ML-HSE06 gives PbSrF4 (Cmc21, orthorhombic) an electronic contribution to the dielectric constant of 2.6.
ML-r2SCAN+rVV10 predicts that BiMgRb3S4 (P21/m, monoclinic) has a CBM effective mass of 1.2 mₑ.
ML-HSE06 gives YFe4Bi3O12 (Cc) a predicted energy band gap of 3.4 eV.
ML-HSE06 predicts that HfBr2·H2O (Pnma, orthorhombic) has a predicted energy band gap of 3.8 eV.
ML-r2SCAN+U predicts that Cu2O5Se (P43212, tetragonal) has a formation energy of -0.8 eV per atom.
ML-r2SCAN predicts that the HfO2–Ti3V interface (remark: a learned potential made the glass) has an unrelaxed interfacial separation energy per unit area of 4.2 J m-2.
an ML model of a dielectric-dependent hybrid with spin–orbit coupling gives SrZr0.25Hf0.75O3/La0.5Bi0.5Al0.25Sc0.75O3 on CaSnO3(001) (remark: this method failed a lab check) an Ec(La0.5Bi0.5Al0.25Sc0.75O3) - Ec(SrZr0.25Hf0.75O3) of -1.2 eV.
ML-HSE06 gives a (10-1)-oriented surface of strontium metaantimonate (SrSb2O6) (C2/m, monoclinic) (from the bulk band edges) an IP of 8.4 eV.